Estimates, from a fitted model

ML-estimated high-frequency dielectric constant
Mg6SSe5 5.7
CaZn3Zr4O12 4.3
Pt0.9Ni0.1NI 10
ordered Ba0.5Ca0.5Se 4.9
Al0.86In0.14N 4.4
RbAs2S6 4.9
Sr3BePtS6 (R-3c) 5.6
Fe2.75Mn0.1O4 6.6
Cs2CuBrCl3 3.2
Cs4Y6Lu6Ge3O26 3.7
InAl2N3 4.7
As0.8P1.2O5 2.9
Al0.64In0.13Ga0.1725Tb0.0575N 4.6
Al0.41Sm0.03Ga0.56N0.85P0.15 5.3
Sn3Cr2FeAl12S25 5.6
Ba4F18Sr5 2.1
TiCr2O8 5.0
KWCl7 3.8
Cd1.4Mn0.6O 8.0
ScTiTaO6 5.0
CoAg4Sb2S6 9
RbAsO3 2.5
AlP2S6 4.6
Ba4Cu6Br2O9 4.5
CsKAlBrCl4 2.5
SrBe2N1.92As0.08 4.6
Fe2CuOs2O8 9
Er2Mg3Si3As8 10
Ba3CoIr1.88Pt0.12O9 (P63/mmc) 7.4
In2SnO4 5.0
NaIF2 2.8
LiZnH3 (Pm-3m) 4.6